Estimated by a model fitted to DFT

ML-r2SCAN+rVV10 predicts that the AlB2-type YSi₂(101̄0)/β-W(100) interface has a work of interfacial separation of 4.18 J/m².

ML-r2SCAN+rVV10 predicts that the hexagonal Ti₂InN(0001)/AuCu3-type TmIn₃(111) interface has a work of interfacial separation of 3.13 J/m².

ML-r2SCAN+rVV10 gives P42/mnm MnO2(100) on R-3m Ca2AsI(0001) a work of interfacial separation of 0.52 J/m².

ML-r2SCAN+rVV10 gives the orthorhombic Zr₂Se(110)/cubic NbO(110) interface a work of interfacial separation of 2.33 J/m².

ML-r2SCAN+rVV10 gives the hexagonal Tm(0001)/monoclinic MoO₂(010) interface a work of interfacial separation of 3.92 J/m².

ML-r2SCAN+rVV10 gives the monoclinic CuAl(001)/cubic MgAl₂O₄(110) interface (remark: this method failed a lab check: work of separation) a work of interfacial separation of 1.64 J/m².

ML-r2SCAN+rVV10 gives the cubic Mo₃Ga(110)/α-V₂C(110) interface a work of interfacial separation of 6.44 J/m².

ML-r2SCAN+rVV10 gives I41/amd Sn(110) on P63/mmc Cr2AlC(10-10) a work of interfacial separation of 1.79 J/m².

ML-r2SCAN+rVV10 gives the trigonal Sb₂Te(0001)/fcc Ag(111) interface a work of interfacial separation of 1.01 J/m².

ML-r2SCAN+rVV10 predicts that the cubic LaNi₂(111)/D022 NbGa₃(001) interface has a work of interfacial separation of 2.38 J/m².

ML-r2SCAN+rVV10 gives the monoclinic ZrTe₃(101̄)/tetragonal ZnGeP₂(101) interface (remark: this method failed a lab check: work of separation) a work of interfacial separation of 0.64 J/m².

ML-r2SCAN+rVV10 gives the tetragonal Sn(110)/α-Pa(110) interface a work of interfacial separation of 2.29 J/m².